Machine-learning estimates, not calculations

surrogate HSE06 gives the nearest-neighbour pair of Si at a site normally held by N and the Ta-on-Ga substitution in wurtzite GaN a fixed-charge binding energy for Si_N(-1) + Ta_Ga(+2) → Si_N–Ta_Ga(+1) of 1.46 eV. ML-predicted HSE06 gives the first-neighbour pair formed by an extra Co atom between lattice sites and Sb substituting for Si in diamond cubic Si (Fd-3m) (remark: shallow levels aren't counted) a transition level above valence band (+1/0) of 0.98 eV. surrogate r2SCAN gives C migration by the interstitial mechanism in GeO2 (P42/mnm) (rutile, charge +4) a migration enthalpy of 1.27 eV. ML-estimated HSE06 predicts that F on Ge's site next to interstitial Na in diamond-cubic Ge (Fd-3m) (remark: shallow levels aren't counted) has a +2/+1 level relative to the VBM of 0.17 eV. ML-estimated HSE06 predicts that the nearest-neighbour configuration of a single P atom replacing O and the Se_O substitutional defect in B4 ZnO has an energy released by the reaction P_O(-1) + Se_O(0) → P_O–Se_O(-1) of 0.09 eV. ML-HSE06 predicts that Au_int, q = -1 in SiC (F-43m) (3C) has a migration barrier of 1.78 eV. ML-estimated HSE06 predicts that an interstitial C atom and Mg substituting for Mo side by side in 2H-MoS2 has a neutral binding energy of 3.2 eV. estimated HSE06 predicts that one Ba atom in place of a host Hf atom in the first coordination shell of substitutional Se on the O site in polar orthorhombic HfO2 has an energy gain upon Ba_Hf(0) + Se_O(+2) → Ba_Hf–Se_O(+2) of 2.46 eV. surrogate HSE06 gives a complex of sodium at an aluminum site and a fluorine atom at an interstitial site in cubic AlAs a binding energy (positive if they attract) (Na_Al(-2) + F_i(-1) → Na_Al–F_i(-3)) of -0.33 eV. estimated HSE06 gives a vacancy of Cu next to interstitial K in cuprite Cu2O a binding energy associated with v_Cu(-1) + K_i(+1) → v_Cu–K_i(0) of 1.66 eV. ML-predicted HSE06 predicts that gallium in place of one silicon atom paired with magnesium on the silicon site in β-Si3N4 has a binding energy (positive if they attract) (Ga_Si(-1) + Mg_Si(-1) → Ga_Si–Mg_Si(-2)) of -0.34 eV. ML-predicted HSE06 predicts that Be on Hf's site next to Fe on Zr's site in HfZrO4 (Pc) (an ordered alloy) (remark: shallow levels aren't counted) has a (-2/-3) level measured from the valence band maximum of 1.79 eV.